Estimated by a model fitted to DFT

{"formula": "tetragonal TaO₂(110)/cubic BaSnO₃(100) stack", "xc": "ML-estimated r²SCAN+rVV10", "remark": "this method failed a lab check: work of separation", "ideal work of separation [J/m^2]": 2.52}
{"formula": "trigonal CaZn₂P₂(101̄1)/cubic InSb(110) stack", "xc": "ML-estimated r²SCAN+rVV10", "ideal work of separation [J/m^2]": 0.39}
{"formula": "cubic RhSi(100)/fcc Pd(110) stack", "xc": "ML-estimated r²SCAN+rVV10", "ideal work of separation [J/m^2]": 3.61}
{"formula": "CsCl-type YbPd(111)/phase III KNO₃(112̄0) stack", "xc": "ML-estimated r²SCAN+rVV10", "remark": "this method failed a lab check: work of separation", "ideal work of separation [J/m^2]": 1.16}
{"formula": "pyrochlore Ca₂Ta₂O₇(110)/rhombohedral NdAlO₃(101̄4) stack", "xc": "ML-estimated r²SCAN+rVV10", "ideal work of separation [J/m^2]": 1.23}
{"formula": "cubic SrO(100)/cubic MgS(100) stack", "xc": "ML-estimated r²SCAN+rVV10", "ideal work of separation [J/m^2]": 1.11}
{"formula": "cubic TiN(100)/triclinic CaGe₂O₅(100) stack", "xc": "ML-estimated r²SCAN+rVV10", "remark": "this method failed a lab check: work of separation", "ideal work of separation [J/m^2]": 0.9}
{"formula": "hexagonal TaB₂(101̄2)/orthorhombic Cu₂SnTe₃(010) stack", "xc": "ML-estimated r²SCAN+rVV10", "ideal work of separation [J/m^2]": 1.86}
{"formula": "orthorhombic Pd₃Te₂(010)/cubic ZrIr₃(100) stack", "xc": "ML-estimated r²SCAN+rVV10", "ideal work of separation [J/m^2]": 3.43}
{"formula": "hexagonal NiSb(101̄1)/cubic AlAs(100) stack", "xc": "ML-estimated r²SCAN+rVV10", "remark": "this method failed a lab check: work of separation", "ideal work of separation [J/m^2]": 1.87}
{"formula": "Fd-3m YNi2(100) on I-42m Cu2WS4(001)", "xc": "ML-estimated r²SCAN+rVV10", "remark": "this method failed a lab check: work of separation", "ideal work of separation [J/m^2]": 1.54}
{"formula": "cubic TiRu(111)/scheelite-type CaZnF₄(001) stack", "xc": "ML-estimated r²SCAN+rVV10", "remark": "this method failed a lab check: work of separation", "ideal work of separation [J/m^2]": 1.53}